Approximate values from a learned model (not simulated directly).

According to ML-PBEsol+U, Ba3MnFe2O8 in P-3m1 has an electronic dielectric constant of 6.0. According to ML-r2SCAN, the (112) TiSn4O10 surface in P-1 has a valence band maximum below the vacuum level of 7.7 eV.